These calculated values have been blurred a little, so none is exact

formula  space group  case  functional  remark  result
β-Ga2O3  -  complex of a Hf_Ga substitution and Mg on the Ga site  approximate HSE06  -  Fermi-level-dependent binding energy at the host's own trapped hole's level 0.49 eV
diamond  -  1NN complex of substitutional Al on the C site with one B atom in place of a host C atom  approximate HSE06  -  fixed-charge binding energy for Al_C(+1) + B_C(-1) → Al_C–B_C(0) 2.19 eV
α-quartz SiO2  -  nearest-neighbour configuration of a single Sn atom replacing Si and substitutional F on the O site  approximate HSE06  the host may rearrange around F_O(0)  binding energy (positive if they attract) (between neutral defects) 2.43 eV
wurtzite GaN  -  Be on Ga's site next to P on N's site  approximate HSE06  Be_Ga–P_N(+5) can rearrange into a lower defect; Be_Ga–P_N(+5) has rearranged away from the named sites; Be_Ga–P_N(+5) may not be converged; Be_Ga–P_N can rearrange into a lower defect  pair binding energy for a Fermi level at the valence band's top 3.32 eV
bulk 2H-MoS2  -  nearest-neighbor pair of Re on the Mo site and O replacing a S atom  approximate HSE06  the donor level of Re_Mo is probably too deep  binding energy evaluated at the conduction band's bottom -0.43 eV
silicon  -  complex of substitutional Ga on the Si sublattice and a Ga_Si substitution  approximate HSE06  -  binding energy (Fermi level at mid-gap) -0.3 eV
theta-Al2O3  -  N at a site normally held by O with a single Al vacancy as its nearest neighbour  approximate HSE06  N_O–v_Al(-4) may not be converged; N_O–v_Al can rearrange into a lower defect; v_Al(-3) may not be converged  equilibrium binding energy at the conduction band's bottom -1.17 eV
wurtzite AlN  -  Sc-on-Al substitution next to O substituting for N  approximate HSE06  -  binding energy of the 0 complex 0.86 eV
crystalline InGaZnO4, with Ga and Zn ordered in rows  -  Al on Ga's site next to Sn on Ga's site  approximate HSE06  -  reaction energy gain for Al_Ga(0) + Sn_Ga(+1) → Al_Ga–Sn_Ga(+1) -0.09 eV
4H-SiC  -  Ge on Si's site next to a vacancy of Si  approximate HSE06  Ge_Si–v_Si can rearrange into a lower defect; v_Si can rearrange into a lower defect  energy gain upon Ge_Si(0) + v_Si(-1) → Ge_Si–v_Si(-1) -0.53 eV
Hf0.5Zr0.5O2 in hafnia's polar orthorhombic form, with Hf and Zr in alternate (001) planes  -  gallium replacing a hafnium atom beside a F_O substitution  approximate HSE06  the host may rearrange around F_O–Ga_Hf(-2)  binding energy of the -2 complex 1.16 eV
diamond-cubic Ge  -  In_Ge-Sb_Ge pair  approximate HSE06  -  binding energy (positive if they attract) (between neutral defects) 1.64 eV
zinc-blende GaAs  -  nearest-neighbour configuration of Ga at a site normally held by As and Ga substituting for As  approximate HSE06  -  charge-neutral pair binding energy 0.92 eV
rutile GeO2  P42/mnm  complex of a N atom occupying an O site and Si at a Ge site  approximate HSE06  -  binding energy associated with N_O(0) + Si_Ge(0) → N_O–Si_Ge(0) 0.28 eV
h-BN  P63/mmc  one B atom in place of a host N atom directly beside one Be atom in place of a host B atom  approximate HSE06  -  binding energy (positive if they attract) (B_N(0) + Be_B(0) → B_N–Be_B(0)) 2.27 eV
cuprite (Cu2O)  -  Cl at an O site paired with Cl at an O site  approximate HSE06  the host may rearrange around Cl_O(-1)  pair binding energy (Cl_O(-1) + Cl_O(0) → Cl_O–Cl_O(-1)) 1.06 eV
2H-WSe2  -  Cl substituting for Se next to O substituting for Se  approximate HSE06  -  binding energy, neutral complex from neutral partners 0.42 eV
In0.5Ga0.5As, with In and Ga in alternate (001) planes (the real alloy is mostly random)  -  Zn substituting for Ga beside Zn in place of one Ga atom  approximate HSE06  -  binding energy when E_F lies at the valence band's top -0.23 eV
alpha-SnO  -  F in place of one O atom next to a Na_Sn substitution  approximate HSE06  -  binding energy of the neutral pair 1.2 eV
SiGe, ordered as zinc blende (the real alloy is random)  -  As substituting for Si next to one P atom in place of a host Si atom  approximate HSE06  As_Si–P_Si(+1) can rearrange into a lower defect; As_Si–P_Si can rearrange into a lower defect; P_Si(+1) can rearrange into a lower defect  charge-neutral pair binding energy 0.6 eV
monoclinic HfO2  -  vacancy on the O sublattice paired with a vacancy left by a missing O atom at nearest-neighbour distance  approximate HSE06  -  fixed-charge binding energy for v_O(+1) + v_O(+1) → v_O–v_O(+2) 0.08 eV
monoclinic ZrO2  P21/c  substitutional Ge on the Zr sublattice next to Sr at a Zr site  approximate HSE06  the host may rearrange around Ge_Zr–Sr_Zr(0); the host may rearrange around Sr_Zr(0)  binding energy (positive if they attract) (Ge_Zr(0) + Sr_Zr(0) → Ge_Zr–Sr_Zr(0)) 1.48 eV
orthorhombic Si2N2O  -  F_O-O_N pair  approximate HSE06  some electrons of O_N(-3) may be the host's own  binding energy when E_F lies at the conduction band's bottom -0.2 eV
hexagonal La2O3  P-3m1  Si atom occupying a La site next to an O atom at an interstitial site  approximate HSE06  the host may rearrange around O_i(+2)  pair binding energy at total charge +3 -0.44 eV
cubic CaF2  -  single Ca vacancy adjacent to a single Y atom replacing Ca  approximate HSE06  the host may rearrange around Y_Ca(-1)  binding energy for E_F pinned at the conduction band's bottom -0.37 eV